Machine-learning estimates, not calculations

wurtzite ZnO, substitutional Na on the Zn sublattice next to interstitial Mn | ML-estimated HSE06 | binding energy (positive if they attract) (between neutral defects) 3.01 eV
4H-SiC, 1NN complex of an extra O atom between lattice sites with one Bi atom in place of a host C atom | estimated HSE06 | binding energy (positive if they attract) (Fermi level at mid-gap) 0.34 eV
zinc-blende GaP, Fe on Ga's site next to Te on P's site | ML-HSE06 | neutral-state association energy 2.1 eV
β-Ga2O3, one Na atom in place of a host Ga atom with the Fe interstitial as its nearest neighbour | ML-predicted HSE06 | binding energy (positive if they attract) (Na_Ga(-1) + Fe_i(+2) → Na_Ga–Fe_i(+1)) 1.71 eV
cuprite Cu2O, titanium at a copper site next to substitutional titanium on the copper sublattice | ML-estimated HSE06 | binding energy for Ti_Cu(0) + Ti_Cu(0) → Ti_Cu–Ti_Cu(0) 0.71 eV
ferroelectric orthorhombic HfO2, Lu at a Hf site next to a Hf_i interstitial | ML-predicted HSE06 | binding energy for all-neutral constituents 4.63 eV
h-BN, F_N-V_N complex | ML-HSE06 | energy released by the reaction F_N(+1) + v_N(+1) → F_N–v_N(+2) -0.28 eV
m-ZrO2, single Ta atom replacing Zr with the Fe interstitial as its nearest neighbour | estimated HSE06 | binding energy with the Fermi level at the conduction band's bottom 0.45 eV
α-quartz SiO2, Li_Si substitutional defect next to the Be_Si substitutional defect | estimated HSE06 | energy gain upon Be_Si(-1) + Li_Si(-1) → Be_Si–Li_Si(-2) 1.27 eV
rutile GeO2 (P42/mnm), complex of substitutional scandium on the germanium sublattice and a hydrogen interstitial | ML-estimated HSE06 | binding energy of the pair in charge state +1 0.49 eV
bixbyite In2O3, Ca_In-F_O complex | ML-estimated HSE06 | defect-pair binding energy for Ca_In(-1) + F_O(+1) → Ca_In–F_O(0) 0.73 eV
CaF2 (Fm-3m), substitutional phosphorus on the fluorine sublattice beside boron at a calcium site | surrogate HSE06 | binding energy (attraction positive) for B_Ca(+1) + P_F(+6) → B_Ca–P_F(+7) 1.07 eV
diamond cubic Si, Ni atom at an interstitial site beside S on the Si site | ML-estimated HSE06 | neutral-state association energy 0.43 eV
anatase TiO2, Zn on Ti's site next to interstitial N | ML-predicted HSE06 | association energy for Zn_Ti(-2) + N_i(+2) → Zn_Ti–N_i(0) 0.98 eV
wurtzite AlN, complex of a silicon atom occupying an aluminum site and a Cr_i interstitial | ML-predicted HSE06 | charge-conserving binding energy for Si_Al(+1) + Cr_i(+3) → Si_Al–Cr_i(+4) -1.67 eV
germanium, complex of Sr on the Ge site and a Cr interstitial | estimated HSE06 | pair binding energy for a Fermi level at mid-gap 1.34 eV
wurtzite GaN, nearest-neighbor pair of a Cu atom at an interstitial site and Lu at a Ga site | surrogate HSE06 | binding energy at E_F = the valence band's top 0.23 eV
θ-Al2O3, carbon atom occupying an oxygen site next to a vacant oxygen site | ML-predicted HSE06 | energy released by the reaction C_O(-2) + v_O(0) → C_O–v_O(-2) 0.6 eV
cubic ZnSe, N substituting for Se next to a Ni_i interstitial | estimated HSE06 | association energy for N_Se(-1) + Ni_i(+2) → N_Se–Ni_i(+1) 1.31 eV
hexagonal La2O3, substitutional Mo on the La sublattice next to an extra, interstitial Cu atom | ML-estimated HSE06 | binding energy with pair and constituents neutral 1.36 eV
bulk 2H-WS2, S_W-Se_S pair | ML-predicted HSE06 | binding energy with pair and constituents neutral 0.12 eV
HfZrO4 (Pc), manganese atom at an interstitial site beside a vacant oxygen site, an ordered alloy | ML-HSE06 | reaction energy gain for v_O(+2) + Mn_i(+4) → v_O–Mn_i(+6) -0.58 eV
wurtzite BeO (P63mc), Ni on Be's site next to Zn on Be's site | ML-predicted HSE06 | energy lowering upon pairing, Ni_Be(-2) + Zn_Be(-2) → Ni_Be–Zn_Be(-4) -0.69 eV
zinc-blende ZnS, complex of Mg replacing a Zn atom and an extra, interstitial Cr atom | ML-estimated HSE06 | binding energy for all-neutral constituents 0.21 eV
zinc-blende CdTe, P_Cd substitutional defect paired with substitutional F on the Te site at nearest-neighbour distance | estimated HSE06 | defect-pair binding energy for F_Te(+1) + P_Cd(-1) → F_Te–P_Cd(0) 1.08 eV